Surrogate-model predictions

formula	theory	ideal work of separation (W$_{sep}$) [J/m2]
SiO$_{2}$ (001) [I$\bar{4}$2d]/α-ThSiO$_{4}$ (110)	surrogate r2SCAN+rVV10	2.35